formula  symmetry  functional  luminous transmittance T_lum for a 10 nm thin film [%]
LaNbN  Pmn21  ML-DFT-r2SCAN  29
NbAs3Al2  P4/mmm  ML-DFT-r2SCAN  28
Zr4MnGa3  P4/mmm  ML-DFT-r2SCAN  21
PdFe2In3  Fddd  ML-DFT-r2SCAN  24
ZrTi2Ni2Sn3P2  Pmm2  ML-DFT-r2SCAN  22
Ba3Sr6Zn4Pd8  Pmmm  ML-DFT-r2SCAN  40
Zr9Mn4Al15Co6Pd3  P-62m  ML-DFT-r2SCAN  20
Au4IrGa  C2/c  ML-DFT-r2SCAN  23
Y3Cu5SnPd  Pnma  ML-DFT-r2SCAN  30
Ta2RuS6  C2/m  ML-r2SCAN+rVV10  45
modderite (CoAs)  -  ML-DFT-r2SCAN  25
Nb3Zn20Bi2Rh25  I41/a  ML-DFT-r2SCAN  18
NiGaGe  Pnma  ML-DFT-r2SCAN  23
Ca2Ga2Zn  Immm  ML-DFT-r2SCAN  26
PaMgRh2  Fm-3m  ML-DFT-r2SCAN  28
HfIn7  Fm-3m  ML-DFT-r2SCAN  15